Estimates for ideal, clean interfaces

{"compound": "hexagonal LaCu2 (10-11) on orthorhombic InOF (100)", "method": "estimated r2SCAN+rVV10", "remark": "this method failed a lab check: work of separation", "work per unit area to separate the interface into two free surfaces [J/m2]": 2.9}
{"compound": "V (110)/TiSi2 (010) (C54 structure)", "method": "estimated r2SCAN+rVV10", "remark": "this method has passed no lab check, and failed one on pairs that react", "reversible work per unit area to separate the interface into two free surfaces [J/m2]": 4.4}
{"compound": "orthorhombic HfSi (110) on orthorhombic Sr2Si (001)", "method": "estimated r2SCAN+rVV10", "remark": "this method failed a lab check: work of separation", "work per unit area to separate the interface into two free surfaces [J/m2]": 1.8}
{"compound": "Im-3m Cr(100) on Pnma Ca2Si(100)", "method": "estimated r2SCAN+rVV10", "remark": "this method failed a lab check: work of separation", "work per unit area to separate the interface into two free surfaces [J/m2]": 1.3}
{"compound": "trigonal La2O2S (0001) on rhombohedral KLaTe2 (10-14)", "method": "estimated r2SCAN+rVV10", "work per unit area to separate the interface into two free surfaces [J/m2]": 0.6}
{"compound": "Pnnm CrB4(101) on Pm-3m LaZn(110)", "method": "estimated r2SCAN+rVV10", "work per unit area to separate the interface into two free surfaces [J/m2]": 2.8}
{"compound": "β′-NbRu (111) on tetragonal WSi2 (001)", "method": "estimated r2SCAN+rVV10", "work per unit area to separate the interface into two free surfaces [J/m2]": 4.9}
{"compound": "Cu3Au-type PaIr3 (100) on oP10-CrB4 (101)", "method": "estimated r2SCAN+rVV10", "work per unit area to separate the interface into two free surfaces [J/m2]": 4.2}
{"compound": "P63/mmc Ta2GaC(0001) on Fm-3m MgS(100)", "method": "estimated r2SCAN+rVV10", "remark": "this method failed a lab check: work of separation", "work per unit area to separate the interface into two free surfaces [J/m2]": 1.6}
{"compound": "P63/mmc Zr2N2S(0001) on P-3m1 MgO2H2(0001)", "method": "estimated r2SCAN+rVV10", "work per unit area to separate the interface into two free surfaces [J/m2]": 0.6}
{"compound": "cubic TiC (100) on rhombohedral Ni3Se2 (01-12)", "method": "estimated r2SCAN+rVV10", "work per unit area to separate the interface into two free surfaces [J/m2]": 0.7}
{"compound": "tetragonal SrS2 (001) on tetragonal CaO2 (001)", "method": "estimated r2SCAN+rVV10", "work per unit area to separate the interface into two free surfaces [J/m2]": 0.3}
{"compound": "AgMg (110)/LaAlO3 (10−10) (rhombohedral perovskite structure)", "method": "estimated r2SCAN+rVV10", "remark": "this method failed a lab check: a work of adhesion's change between two substrates", "reversible work per unit area to separate the interface into two free surfaces [J/m2]": 0.9}
{"compound": "Pb (001)/CoSi (001) (FeSi structure)", "method": "estimated r2SCAN+rVV10", "remark": "this method has passed no lab check, and failed one on pairs that react", "reversible work per unit area to separate the interface into two free surfaces [J/m2]": 1.5}
{"compound": "cubic LuS (100) on cubic ScNiSb (100)", "method": "estimated r2SCAN+rVV10", "remark": "this method failed a lab check: work of separation", "work per unit area to separate the interface into two free surfaces [J/m2]": 1.5}
{"compound": "orthorhombic NbB (001) on hexagonal V2AlC (0001)", "method": "estimated r2SCAN+rVV10", "work per unit area to separate the interface into two free surfaces [J/m2]": 4.7}
{"compound": "Im-3m Na(110) on P63/mmc Lu(0001)", "method": "estimated r2SCAN+rVV10", "work per unit area to separate the interface into two free surfaces [J/m2]": 1.1}
{"compound": "fluorite-type PrH2 (111) on hexagonal TiB2 (0001)", "method": "estimated r2SCAN+rVV10", "work per unit area to separate the interface into two free surfaces [J/m2]": 3.1}
{"compound": "orthorhombic VB (001) on tetragonal YSi2 (001)", "method": "estimated r2SCAN+rVV10", "work per unit area to separate the interface into two free surfaces [J/m2]": 4}
{"compound": "K (110)/CaMoO4 (112) (scheelite structure)", "method": "estimated r2SCAN+rVV10", "remark": "this method failed a lab check: a work of adhesion's change between two substrates", "reversible work per unit area to separate the interface into two free surfaces [J/m2]": 0.7}
{"compound": "tetragonal TiAlN2 (001) [rock salt (100)] on rhombohedral Ti8C5 (01-12)", "method": "estimated r2SCAN+rVV10", "work per unit area to separate the interface into two free surfaces [J/m2]": 4.9}
{"compound": "bcc Mo (111) on hexagonal YB2 (11-20)", "method": "estimated r2SCAN+rVV10", "work per unit area to separate the interface into two free surfaces [J/m2]": 3.7}
{"compound": "Pnma HfSi(001) on Fm-3m CaF2(110)", "method": "estimated r2SCAN+rVV10", "remark": "this method failed a lab check: work of separation", "work per unit area to separate the interface into two free surfaces [J/m2]": 0.9}
{"compound": "cubic Ca (111) on orthorhombic BaPd (010)", "method": "estimated r2SCAN+rVV10", "work per unit area to separate the interface into two free surfaces [J/m2]": 0.9}